monoclinic K3NaTh2O6 (C2/c) | ML-r2SCAN+U | hole mass 6 m_e
orthorhombic BaSrNb2Ga2S8 (Pccm) | ML-r2SCAN+rVV10 | hole mass 1.2 m_e
CaTbAmVSn2O12 (P-1) | ML-r2SCAN meta-GGA | hole mass 8 m_e
orthorhombic Rb2LiAlAs2 (Ibam) | ML-r2SCAN+rVV10 | hole mass 1.1 m_e
TlF3 (Cmcm) | ML-r2SCAN meta-GGA | hole mass 4 m_e
rhombohedral AlOF (aluminum oxyfluoride) (R-3m) | ML-HSE06 with spin-orbit coupling where it matters, averaged at 300 K, over all directions | mean hole mass in HSE06 2.9 mₑ
cubic TiPdSi (F-43m) | ML-r2SCAN+rVV10 | hole mass 1.3 m_e
triclinic CsLi7ScSn3N3O19 (P1) | ML-r2SCAN meta-GGA | hole mass 15 m_e